Machine-learning estimates, not calculations

a BaMoO3(110)/MgF2(100) stack was studied in ML-estimated r²SCAN+rVV10 (remark: this method failed a lab check: work of separation), where its interface separation energy equals 0.9 J m⁻².
a SiO2(001) [I-42d]/ZnWO4(010) stack was studied in ML-estimated r²SCAN+rVV10, where its interface separation energy equals 1.8 J m⁻².
Within ML-estimated r²SCAN+rVV10, Tl(0001) on β-gallia-type Ga2O3(010) (remark: this method failed a lab check: a work of adhesion's change between two substrates) is found to have a work of interfacial separation per unit area of 0.92 J m⁻².
a NbC(100)/BaHCl(001) stack was studied in ML-estimated r²SCAN+rVV10 (remark: this method failed a lab check: work of separation), where its interface separation energy equals 0.51 J m⁻².
Within ML-estimated r²SCAN+rVV10, a WB(001)/NdGa2(0001) stack is found to have an interface separation energy of 3.42 J m⁻².
Within ML-estimated r²SCAN+rVV10, a NiSi(001)/Rb2Se3(110) stack (remark: this method failed a lab check: work of separation) is found to have an interface separation energy of 0.7 J m⁻².
I4/mmm CsAuCl3(001) on Cmc21 K2Se3(010) was studied in ML-estimated r²SCAN+rVV10, where its interface separation energy equals 0.39 J m⁻².
P42/mnm MgF2(100) on Fd-3m ZnGa2O4(100) was studied in ML-estimated r²SCAN+rVV10, where its interface separation energy equals 0.95 J m⁻².
a Ni3Ge(111)/Ni3P(110) stack was studied in ML-estimated r²SCAN+rVV10, where its interface separation energy equals 3.18 J m⁻².
Within ML-estimated r²SCAN+rVV10, a FeNi3(111)/YPt3(111) stack is found to have an interface separation energy of 3.58 J m⁻².
a Ge(111)/LaOS(110) stack was studied in ML-estimated r²SCAN+rVV10, where its interface separation energy equals 0.95 J m⁻².
a MgCN2(01-12)/tetragonal GeO2(101) stack was studied in ML-estimated r²SCAN+rVV10, where its interface separation energy equals 0.91 J m⁻².
Pm-3m RbAu(110) on F-43m InP(100) was studied in ML-estimated r²SCAN+rVV10, where its interface separation energy equals 1.3 J m⁻².
Within ML-estimated r²SCAN+rVV10, a Sb2Se3(100)/ZrOS(110) stack is found to have an interface separation energy of 0.4 J m⁻².
AgMg(110) on Bi2O3(−101) was studied in ML-estimated r²SCAN+rVV10 (remark: this method failed a lab check: a work of adhesion's change between two substrates), where its work of interfacial separation per unit area equals 1.04 J m⁻².
a ScRh3(100)/LiCl(100) stack was studied in ML-estimated r²SCAN+rVV10 (remark: this method failed a lab check: work of separation), where its interface separation energy equals 0.7 J m⁻².
a RbAgO(101)/monoclinic HfZrO4(102) [ferroelectric hafnia (210)] stack was studied in ML-estimated r²SCAN+rVV10, where its interface separation energy equals 1.1 J m⁻².
Fm-3m YP(100) on P42/mnm CoGa3(100) was studied in ML-estimated r²SCAN+rVV10, where its interface separation energy equals 1.31 J m⁻².
Within ML-estimated r²SCAN+rVV10, a Co2FeAl(110)/NdOCl(001) stack (remark: this method failed a lab check: work of separation) is found to have an interface separation energy of 0.42 J m⁻².
Within ML-estimated r²SCAN+rVV10, a TiW(100) [bcc (100)]/K2S3(010) stack (remark: this method failed a lab check: work of separation) is found to have an interface separation energy of 3.55 J m⁻².
an IrO2(110)/Ag3Sn(100) stack was studied in ML-estimated r²SCAN+rVV10, where its interface separation energy equals 1.85 J m⁻².
a ScF3(110)/CuGaSe2(110) stack was studied in ML-estimated r²SCAN+rVV10, where its interface separation energy equals 0.84 J m⁻².
a Ni3Si(111)/NiSi2(111) stack was studied in ML-estimated r²SCAN+rVV10, where its interface separation energy equals 3.28 J m⁻².
a VH2(111)/HfSiS(001) stack was studied in ML-estimated r²SCAN+rVV10, where its interface separation energy equals 0.7 J m⁻².
Within ML-estimated r²SCAN+rVV10, an Ir2Si(010)/TiGa3(112) stack is found to have an interface separation energy of 3.87 J m⁻².
Within ML-estimated r²SCAN+rVV10, a Mg(0001)/Ni2B(211) stack is found to have an interface separation energy of 2.89 J m⁻².
a Cu(100)/CrB4(100) stack was studied in ML-estimated r²SCAN+rVV10, where its interface separation energy equals 3.52 J m⁻².
a ScSi(010)/ZrW2(110) stack was studied in ML-estimated r²SCAN+rVV10, where its interface separation energy equals 3.53 J m⁻².
a ZrMo2(100)/ScPd3(100) stack was studied in ML-estimated r²SCAN+rVV10, where its interface separation energy equals 4.19 J m⁻².
a Ta2Se(001)/BeSiN2(100) stack was studied in ML-estimated r²SCAN+rVV10 (remark: this method failed a lab check: work of separation), where its interface separation energy equals 0.59 J m⁻².
Within ML-estimated r²SCAN+rVV10, Ru(0001) on TaSi2(10−11) (remark: this method has passed no lab check, and failed one on pairs that react) is found to have a work of interfacial separation per unit area of 4.55 J m⁻².
Within ML-estimated r²SCAN+rVV10, a SrF2(110)/CaSe(100) stack is found to have an interface separation energy of 0.48 J m⁻².